single-layer h-BN in contact with As(0001) was studied in ML-r²SCAN+rVV10, where its work per unit area to rigidly separate the interface equals 0.2 J m⁻².
rhombohedral ZnCaTeS (R3m, rhombohedral) was studied in ML-r²SCAN+rVV10, where its average lattice thermal conductivity κL at 300 K without isotope scattering (Boltzmann transport equation, r2SCAN) equals 4 W/m·K.
Within ML-DFT-PBEsol, a (100)-oriented surface of cubic Ga₆InMn₁₀Sc (P2₁3, cubic) is found to have an electron work function of 4.3 eV.
Within ML-DFT-HSE06, In on Sn's site in Zn2SnSiP4 (I-4) (remark: further charges may be stable) is found to have an ε(−1/0) − Ev of 0.0 eV.
Mg on In's site in InP (F-43m) was studied in ML-DFT-HSE06 (remark: further charges may be stable), where its ε(−1/0) − Ev equals 0.0 eV.
rhombohedral Ga₂YGdO₆ (R3, rhombohedral) was studied in ML-DFT-r2SCAN (remark: without LO-TO splitting), where its ω_max(Γ) equals 662 1/cm.
A pair of Al_Ir and Ir_Al antisite defects in tetragonal Al₃Ir₂ (I4/mmm, tetragonal) (charge: 0) was studied in ML-DFT-r2SCAN, where its total energy change on exchanging the positions of two nearby atoms equals 2.5 eV.
Within ML-r²SCAN+rVV10, a-BaO-TiO₂-PbO (27 mol% TiO₂ and 17 mol% PbO, balance BaO) (remark: a learned potential made the glass) is found to have a dens. of 5.7 g/cc.